Machine-learning estimates, not calculations

| compound | functional | remark | work of separation per unit area [J m⁻²] |
|---|---|---|---|
| Pnma Cr3C(001) on Fm-3m NdS(100) | ML-predicted r2SCAN+rVV10 | - | 2.55 |
| P63/mmc Tl(0001) on Pnma TiB(101) | ML-predicted r2SCAN+rVV10 | - | 2.24 |
| P4/mmm NbRu(101) on Fm-3m CaO(100) | ML-predicted r2SCAN+rVV10 | this method failed a lab check: work of separation | 1.29 |
| PtGe(001) (Pnma) on Cu(111) (Fm-3m) | ML-predicted r2SCAN+rVV10 | - | 2.52 |